Surrogate-model predictions

According to surrogate r²SCAN+rVV10, HfN(100) grown on SrSnO3(001) (remark: this method failed a lab check: work of separation) has an interfacial work of separation of 3.3 J/m^2.
At the surrogate r²SCAN+rVV10 level, Pnma Ni2Ge(100) on Pnma PdSi(011) shows an interfacial work of separation of 2.5 J/m^2.
According to surrogate r²SCAN+rVV10, Im-3m Ta(110) on P63/mmc Nb2AlC(0001) has an interfacial work of separation of 5.5 J/m^2.
According to surrogate r²SCAN+rVV10, MnPd(110) grown on KZnF3(110) (remark: this method failed a lab check: work of separation) has an interfacial work of separation of 1 J/m^2.
According to surrogate r²SCAN+rVV10, HoHg(110) grown on Si(110) (remark: this method failed a lab check: work of separation) has an interfacial work of separation of 2.7 J/m^2.
At the surrogate r²SCAN+rVV10 level, HoMg(100) grown on LiF(100) (remark: this method failed a lab check: work of separation) shows an interfacial work of separation of 0.5 J/m^2.
According to surrogate r²SCAN+rVV10, R-3m PdCoO2(0001) on Cmcm TaB(001) has an interfacial work of separation of 5.4 J/m^2.
According to surrogate r²SCAN+rVV10, RbYS2(0001) grown on SmSI(0001) has an interfacial work of separation of 0.3 J/m^2.
According to surrogate r²SCAN+rVV10, P63/mmc Ru(10-11) on I4/mcm Ta2Ni(110) has an interfacial work of separation of 6.1 J/m^2.
According to surrogate r²SCAN+rVV10, Fm-3m Al(100) on R-3m MoB2(01-12) has an interfacial work of separation of 3.1 J/m^2.
At the surrogate r²SCAN+rVV10 level, As(0001) grown on Zr(0001) shows an interfacial work of separation of 2 J/m^2.
According to surrogate r²SCAN+rVV10, tetragonal MoO2(101) grown on SnO2(100) (remark: this method failed a lab check: work of separation) has an interfacial work of separation of 2.4 J/m^2.
According to surrogate r²SCAN+rVV10, TaMoN(001) grown on Si3Ge(112) [diamond structure (110)] (remark: this method failed a lab check: work of separation) has an interfacial work of separation of 1.9 J/m^2.
At the surrogate r²SCAN+rVV10 level, KF(100) grown on YI3(0001) shows an interfacial work of separation of 0.2 J/m^2.
According to surrogate r²SCAN+rVV10, Pa(110) grown on HoHg(100) has an interfacial work of separation of 2.9 J/m^2.
According to surrogate r²SCAN+rVV10, Pd(001) on SiO2(001) (α-cristobalite structure) (remark: this method failed a lab check: a work of adhesion's change between two substrates) has an interfacial work of separation of 1.7 J/m^2.
According to surrogate r²SCAN+rVV10, AlB2(0001) grown on Ir2P(111) has an interfacial work of separation of 4.2 J/m^2.
According to surrogate r²SCAN+rVV10, CuSe2(101) grown on GeS(100) (remark: this method failed a lab check: work of separation) has an interfacial work of separation of 0.3 J/m^2.
At the surrogate r²SCAN+rVV10 level, ThRh3(111) grown on Na3P(10-10) (remark: this method failed a lab check: work of separation) shows an interfacial work of separation of 1.4 J/m^2.
According to surrogate r²SCAN+rVV10, Zr2Ni(101) grown on Mg(10-10) has an interfacial work of separation of 2.2 J/m^2.
At the surrogate r²SCAN+rVV10 level, P63/mmc Co(0001) on Pm-3n Nb3Ge(111) shows an interfacial work of separation of 3.6 J/m^2.
According to surrogate r²SCAN+rVV10, hexagonal Co(0001) grown on SrCl2(111) (remark: this method failed a lab check: work of separation) has an interfacial work of separation of 0.6 J/m^2.
At the surrogate r²SCAN+rVV10 level, SrPd2(100) grown on SrHCl(001) (remark: this method failed a lab check: work of separation) shows an interfacial work of separation of 0.6 J/m^2.
At the surrogate r²SCAN+rVV10 level, Ag(001) on Ta2C(01−11) (anti-CdI2 structure) (remark: this method has passed no lab check, and failed one on pairs that react) shows an interfacial work of separation of 2.6 J/m^2.